Learned estimates of DFT results for possibly hypothetical materials.

ML-DFT (r2SCAN) predicts that Au5La [Cmmm] has a lowest plasma frequency of 4.29 eV.

ML-DFT (r2SCAN) gives Al2Ni9Te [P4/mmm] a lowest plasma frequency of 1.73 eV.

ML-DFT (r2SCAN) gives V10Re2Mg [Cmcm] a lowest plasma frequency of 2.00 eV.

ML-DFT (r2SCAN) gives Sr5Ca7Ba [P4/mmm] a lowest plasma frequency of 2.28 eV.

ML-DFT (r2SCAN) gives PdTi2Sb5 [Pnma] a lowest plasma frequency of 1.63 eV.

ML-DFT (r2SCAN) gives La2NiCo3Si4 [P-4m2] a lowest plasma frequency of 2.42 eV.

ML-DFT (r2SCAN) predicts that Ca3La2MgCo3Sn8Pt4 [P-4m2] has a lowest plasma frequency of 1.77 eV.

ML-DFT (r2SCAN) gives TePt2Zn5 [Immm] a lowest plasma frequency of 3.86 eV.

ML-DFT (r2SCAN) gives SnAl2Mg3 [Cmmm] a lowest plasma frequency of 7.74 eV.

ML-DFT (r2SCAN) predicts that VNb2Sb [P4_2/mmc] has a lowest plasma frequency of 1.92 eV.

ML-DFT (r2SCAN) predicts that CuNi3Mg4 [P4/mmm] has a lowest plasma frequency of 5.53 eV.

ML-DFT (r2SCAN) gives Zr2VSi [P4/mnc] a lowest plasma frequency of 1.78 eV.

ML-r2SCAN+rVV10 gives Zn3Sc14Mg2Te3C2 [R-3m] a lowest plasma frequency of 1.31 eV.

ML-DFT (r2SCAN) gives In6AuB3 [P1] a lowest plasma frequency of 3.66 eV.

ML-r2SCAN+rVV10 predicts that Ag8Ge5Te5S [I4/mmm] has a lowest plasma frequency of 1.19 eV.

ML-DFT (r2SCAN) predicts that Gd10Sn5B3Rh2 [P4/mbm] has a lowest plasma frequency of 1.34 eV.